# Machine-learning estimates for materials that may not exist (not simulated directly)

With ML-r2SCAN with HSE06 band edges, we obtain for Ge on Si's site in Be2SnSiAs4 (I-4) (in the growth that favours it most) (remark: further charges may be stable) a formation energy (EF = Eg/2) of -0.01 eV. Calculations on cubic NaCl(110) on tetragonal CuInSe2(110) with ML-r2SCAN+rVV10 (remark: this method failed a lab check) yield an interface separation energy of 0.59 J m⁻². With ML-r2SCAN meta-GGA, we obtain for SnNbF6 (P21/c) a ΔEf of -2.96 eV atom⁻¹. Calculations on amorphous Ti49Zr27Al24 with ML-r2SCAN meta-GGA (remark: a learned potential made the glass) yield a formation energy per atom of -0.09 eV atom⁻¹. With ML-r2SCAN meta-GGA, we obtain for Sr2IrB10 (Pbam) (remark: without LO-TO splitting) a top zone-centre optical mode of 1077 cm^-1. Calculations on SnSe2 (20-1) (C2/m) (from the bulk band edges) with ML-HSE06 hybrid DFT yield a valence band maximum below the vacuum level of 6.24 eV. With ML-r2SCAN meta-GGA, we obtain for ScY2Ga2 (I4/mmm) a ħω_p of 2.57 eV. Calculations on NaSeCN (P21/c) with ML-r2SCAN and r2SCAN+rVV10 yield a high-frequency dielectric constant of 3.03. With ML-r2SCAN+rVV10, we obtain for Au3Sn2Sb (P63/mmc) an estimated bandgap of 0.00 eV. With ML-r2SCAN meta-GGA, we obtain for In3Cu4Ga4 (Immm) an estimated bandgap of 0.00 eV. With ML-HSE06 hybrid DFT, we obtain for Ag3AlTe3 (P21/c) an estimated bandgap of 1.40 eV. With ML-r2SCAN+rVV10, we obtain for CsHf4Ta2Te2Se2 (P-4m2) a ħω_p of 2.76 eV.